Within ML-r²SCAN, the Bi12O17(001) surface (P2/m, monoclinic) is found to have a ΔE_ads(H2O) at the r²SCAN level of -0.61 eV.